## LiTc3AgGe4As5 in No. 215
ML-r2SCAN+rVV10 results
shear elastic modulus: 64 GPa

## PSbO5 in Cc
ML-r2SCANh results
remark: without LO-TO splitting
highest-frequency Γ mode without LO–TO splitting: 1187 1/cm

## (021) TaVWMo3 surface in No. 44
ML-DFT (r2SCAN) results
surface formation energy: 3.40 J m-2

## Th3Cr5Sb3S3O30 in No. 163
ML-r2SCAN+U results
electron effective mass: 8.7 m0